Estimated by a model fitted to DFT

Compound; Symmetry; Case; Theory; Remark; Result
HfO2; Pca21; N migration by the interstitial mechanism, polar orthorhombic, charge +5; ML-predicted r²SCAN; -; migration barrier 0.98 eV
monoclinic ZrO2; -; lanthanum–nitrogen defect pair (La_Zr–N_i); ML-predicted HSE; shallow levels aren't counted; ε(3+/2+) − Ev 0.44 eV
bromellite (BeO); -; arsenic–chlorine defect pair (As_Be–Cl_i); surrogate HSE; -; association energy for n-type limit, EF = Ec (energy released on pairing) -0.18 eV
ZnGaInO4; #10; gallium–magnesium defect pair (Ga_Zn–Mg_Zn), an ordered alloy; estimated HSE; -; association energy for neutral pair from neutral constituents (energy released on pairing) 0 eV